Machine-learning estimates, not calculations

Iron diffusing interstitially in rutile stannic oxide (triply positive) was studied in ML-predicted r²SCAN, where its migration barrier equals 0.58 eV. A gallium-on-nitrogen antisite complexed with a hafnium atom occupying a gallium lattice site (Ga_N–Hf_Ga) in gallium(III) nitride was studied in estimated HSE, where its complex binding energy (positive = bound) for Ga_N (q = +2) + Hf_Ga (q = +1) → (Ga_N–Hf_Ga) (q = +3) equals -0.7 eV. Within ML-estimated HSE, a carbon atom occupying an oxygen lattice site complexed with a carbon interstitial defect (C_O–C_i) in rutile (titania) is found to have a complex binding energy (positive = bound) for C_O (q = +3) + C_i (q = +1) → (C_O–C_i) (q = +4) of 1.83 eV. Within surrogate r²SCAN, As migration by the vacancy mechanism in Al2O3 (R-3c) (corundum, on O's site, paired with a vacancy of O, charge +3) is found to have a migration barrier of 2.74 eV. Migration of the In_Si–V_Si pair in 4H-silicon carbide (singly positive) was studied in ML-predicted HSE, where its migration barrier equals 7.03 eV. Within ML-estimated HSE, argon diffusing interstitially in aluminum arsenide (net charge 0) is found to have a migration barrier of 1.17 eV. A sulfur atom occupying a nitrogen lattice site complexed with a tin atom occupying a boron lattice site (S_N–Sn_B) in hexagonal boron nitride was studied in ML-estimated HSE (remark: shallow levels aren't counted), where its (0/+1) charge transition level above the VBM equals 1.86 eV. An aluminum-on-nitrogen antisite complexed with a nitrogen self-interstitial (Al_N–N_i) in aluminum nitride was studied in surrogate HSE (remark: shallow levels aren't counted), where its (+1/+2) charge transition level above the VBM equals 2.42 eV.